Properties predicted by machine learning for possibly hypothetical materials

ML-r2SCAN+rVV10 run on AsSe₂ (#12), (20-1) slab, from the bulk band edges finished: ionization potential (IP) = 5.14 eV